# Properties predicted by machine learning

Formula & Space group & System & Method & Nitrogen adsorption energy calculated with the RPBE functional [eV] \\
\hline
Al$_2$MgLa$_2$ & No. 65 & (021)-oriented surface & ML-RPBE & -1.72 \\